# A fitted model's guesses for real and hypothetical materials

Compound; Space group; Method; L* value
Au5Ag2Ga2; C2/m, #12; ML-r2SCAN; 88.6
AgZn2Al4; C2/m, #12; ML-r2SCAN; 92.3
Hf2Zr6In5Ni2Ir11; P4/mmm, #123; ML-r2SCAN; 74.3
Cu3GeSe4; Pmn2_1, #31; ML-r2SCAN; 57.6
NiV8W3; P3m1, #156; ML-r2SCAN; 81.8
Tl3GaSb4; Pm, #6; ML-r2SCAN+rVV10; 80.7
Y4AuGa; P4/mmm; ML-r2SCAN; 76.3
SrPt3Sb; Cmcm; ML-r2SCAN; 77.4
Ni4GeAs; P21/m; ML-r2SCAN; 78.3
Li2Al12Rh4W3; P6/mmm, #191; ML-r2SCAN; 75.6
PdRh3Te6; R3, #146; ML-r2SCAN; 77.6
ZrTa2Fe; P4mm; ML-r2SCAN; 80.5